Machine-learning estimates, not calculations

wurtzite GaN, Ga self-interstitial adjacent to a N self-interstitial (Ga_i–N_i) by surrogate HSE06 => binding energy (positive if they attract) (Fermi level at the valence band's top) -1.3 eV